Crystal; Space group; Method; Reflectance (650 nm) [%]
Sr2Pt4GaAs3; P-4m2, no. 115; ML-r2SCAN; 54.7
ZrTiTa2; F-43m; ML-r2SCAN; 55.0
Sc3Zn8Ga4Ag2Pd7; C2/m, no. 12; ML-r2SCAN; 64.2
Ca8Rh3In2; Cmmm, no. 65; ML-r2SCAN; 57.8
GdPd2P; Pnma; ML-r2SCAN; 46.7
Ba13Bi11O36; P-1, no. 2; ML-r2SCAN; 10.0
TbTi3Pd4Au3; I4/m; ML-r2SCAN; 51.4
Ca4Mg2NbCu6Pt4; Fmmm, no. 69; ML-r2SCAN; 59.6
La2MgLi3Sn4; Cm, no. 8; ML-r2SCAN; 49.8
YSc2Mn3N6; C2/m, no. 12; ML-r2SCAN; 34.5
NiPtBi4; P2/m; ML-r²SCAN+rVV10; 66.4
Pt3Ga5Si; C2/c, no. 15; ML-r2SCAN; 76.4
CaMg15AlGaIr2; Cmcm, no. 63; ML-r2SCAN; 71.0
Ge5Pd3; R-3m, no. 166; ML-r2SCAN; 66.1
Cr4ZnPdC2; P-6m2, no. 187; ML-r2SCAN; 56.9
Ni2Sn3; R-3c, no. 167; ML-r2SCAN; 64.7
SrNiCuAs2; Amm2, no. 38; ML-r2SCAN; 48.2
Sr2Pt6Sn; Fm-3m, no. 225; ML-r2SCAN; 58.4
Pd4Ti3Al; I4/mmm, no. 139; ML-r2SCAN; 53.3
Ga2Ag5Al5; Pmmm, no. 47; ML-r2SCAN; 75.2
Zn7Ga3Ag21Au2; I-42m; ML-r2SCAN; 80.8
Hf2RhPd; Fm-3m; ML-r2SCAN; 65.9
TcFeAl; I4mm, no. 107; ML-r2SCAN; 56.0
Pd3Zn2Si; Cmmm, no. 65; ML-r2SCAN; 76.9